Estimated by a model fitted to DFT

Task: estimate the ML-estimated r²SCAN+rVV10 result for Ac (110) on top of HoRh (111).
Answer: ideal work of separation (W_sep) 2.7 J/m^2

Task: estimate the ML-estimated r²SCAN+rVV10 result for TlSbTe2 (01-12) on top of Ag3PSe4 (010).
Answer: ideal work of separation (W_sep) 0.4 J/m^2

Task: estimate the ML-estimated r²SCAN+rVV10 result for HfTe3 (001) on top of Cd (0001).
Answer: ideal work of separation (W_sep) 0.6 J/m^2

Task: estimate the ML-estimated r²SCAN+rVV10 result for Al (100) on top of PrCd (111).
Answer: ideal work of separation (W_sep) 1.9 J/m^2